# ML estimates for materials that may not exist

When NdB₁₂H₁₂ in P31c is calculated with ML-r2SCAN shifted to the HSE06 gap, the maximum theoretical PV efficiency for a 0.5-micrometer-thick absorber (direct absorption only) is 21.8 %.